Estimated by a model fitted to DFT

With ML-HSE06, we obtain for the interstitial Ag atom carrying total charge +2 in HfO2 in Pca21 (polar orthorhombic) a rate-limiting migration barrier of 1.76 eV.
Calculations on one As atom in place of a host C atom in the first coordination shell of S on the C sublattice in 4H-SiC with ML-HSE06 yield an association energy for As_C(+1) + S_C(+2) → As_C–S_C(+3) of -0.89 eV.